Machine-learning estimates, not calculations

P63/mcm Y5Si3(0001) on F-43m ZnTe(111)B by ML-r2SCAN+rVV10 (remark: this method failed a lab check: work of separation) -> work of separation 1.67 J/m²
orthorhombic Zr₃AlN (021) on a trigonal Rb₂PtC₂ (101̄0) substrate by ML-r2SCAN+rVV10 (remark: this method failed a lab check: work of separation) -> work of separation 0.94 J/m²
rhombohedral Ba₃W₂O₉ (112̄0) on a tetragonal SnO₂ (101) substrate by ML-r2SCAN+rVV10 -> work of separation 0.94 J/m²
cubic Laves phase ScNi₂ (111) on a TiSi₂ (001) [Cmcm] substrate by ML-r2SCAN+rVV10 -> work of separation 3.93 J/m²
tetragonal PbTiO₃ (100) on a cubic TiPtGe (110) substrate by ML-r2SCAN+rVV10 -> work of separation 1.9 J/m²
P21/m NbSe3(001) on P-62m Pt2Ge(10-10) by ML-r2SCAN+rVV10 -> work of separation 1.16 J/m²
monoclinic ZnWO₄ (110) on a hexagonal K₃P (101̄0) substrate by ML-r2SCAN+rVV10 -> work of separation 0.9 J/m²
WC-type MoP (101̄0) on a cubic BaF₂ (111) substrate by ML-r2SCAN+rVV10 (remark: this method failed a lab check: work of separation) -> work of separation 0.44 J/m²
cubic GaAs (110) on a tetragonal Ga₂AsP (112) [zincblende (110)] substrate by ML-r2SCAN+rVV10 -> work of separation 1.83 J/m²
rhombohedral NaRhO₂ (101̄4) on a PbFCl-type NdOCl (001) substrate by ML-r2SCAN+rVV10 -> work of separation 0.56 J/m²
rhombohedral Ni₃S₂ (213̄1) on a γ-AgI (111)A substrate by ML-r2SCAN+rVV10 (remark: this method failed a lab check: work of separation) -> work of separation 0.4 J/m²
CsCl-type HoHg (110) on a trigonal TiTe₂ (0001) substrate by ML-r2SCAN+rVV10 -> work of separation 1.33 J/m²
rhombohedral Ga₂O₃ (0001) on a tetragonal Pb₂ZrTiO₆ (110) [perovskite (100)] substrate by ML-r2SCAN+rVV10 -> work of separation 1.93 J/m²
Pm-3m Rb3AuO(110) on P-62m NaO(10-10) by ML-r2SCAN+rVV10 -> work of separation 0.75 J/m²
cubic Pd₃Sn (111) on a trigonal SiO₂ (101̄0) substrate by ML-r2SCAN+rVV10 (remark: this method failed a lab check: work of separation) -> work of separation 1.83 J/m²
B2 HoRh (110) on a hexagonal Pt₂B (0001) substrate by ML-r2SCAN+rVV10 -> work of separation 3.55 J/m²
tetragonal MnAl (001) on a kesterite Cu₂ZnSnS₄ (100) substrate by ML-r2SCAN+rVV10 (remark: this method failed a lab check: work of separation) -> work of separation 2.23 J/m²
antifluorite K₂Te (110) on a perovskite LaLuO₃ (100) substrate by ML-r2SCAN+rVV10 -> work of separation 0.89 J/m²
hexagonal Cr₂AlC (0001) on an orthorhombic Y₃Ge₄ (001) substrate by ML-r2SCAN+rVV10 -> work of separation 3.33 J/m²
AlB2-type YSi₂ (101̄1) on an orthorhombic Sr₂Si (001) substrate by ML-r2SCAN+rVV10 (remark: this method failed a lab check: work of separation) -> work of separation 1.16 J/m²
tetragonal Zr₃Te (110) on a wurtzite-derived Zn₂PN₃ (100) substrate by ML-r2SCAN+rVV10 (remark: this method failed a lab check: work of separation) -> work of separation 3.02 J/m²
orthorhombic Co₂Si (001) on an α-ThSiO₄ (110) substrate by ML-r2SCAN+rVV10 (remark: this method failed a lab check: work of separation) -> work of separation 1.19 J/m²
cubic Pd₁₆S₇ (110) on a B1 NaI (110) substrate by ML-r2SCAN+rVV10 (remark: this method failed a lab check: work of separation) -> work of separation 0.86 J/m²
P63mc Ru7B3(0001) on P4/mmm TiAl(101) by ML-r2SCAN+rVV10 -> work of separation 5.36 J/m²
tetragonal MoSi₂ (001) on a tetragonal TiAlN₂ (001) [rock salt (100)] substrate by ML-r2SCAN+rVV10 -> work of separation 2.33 J/m²
P-6m2 WC(11-20) on C2/c Pd5B2(100) by ML-r2SCAN+rVV10 -> work of separation 4.44 J/m²
P63/mmc Ti2AlN(0001) on Pm-3m YMg(111) by ML-r2SCAN+rVV10 -> work of separation 2.58 J/m²
I4/m Nb5Se4(100) on Fm-3m Mg2Sn(110) by ML-r2SCAN+rVV10 (remark: this method failed a lab check: work of separation) -> work of separation 0.47 J/m²
tetragonal W₅Si₃ (110) on an orthorhombic Si₂CN₄ (100) substrate by ML-r2SCAN+rVV10 (remark: this method failed a lab check: work of separation) -> work of separation 2.44 J/m²
antifluorite Rh₂P (111) on a B2 PrMg (100) substrate by ML-r2SCAN+rVV10 -> work of separation 3.05 J/m²
cubic ZrN (100) on a fcc Rh (110) substrate by ML-r2SCAN+rVV10 -> work of separation 3.47 J/m²
cubic FeNi₃ (111) on a hexagonal TaSi₂ (0001) substrate by ML-r2SCAN+rVV10 -> work of separation 4.61 J/m²